Compound & Theory & Remark & Hole barrier from Hg$_{0.6875}$Mg$_{0.3125}$S into GaAs$_{0.25}$Sb$_{0.75}$ [eV] \\
\hline
Hg$_x$Mg$_{1-x}$S (x = 0.6875)/GaAs$_{1-x}$Sb$_x$ (x = 0.75) heterojunction grown on InP(001) & ML-HSE06 with spin–orbit coupling & this method failed a lab check & -1.52 \\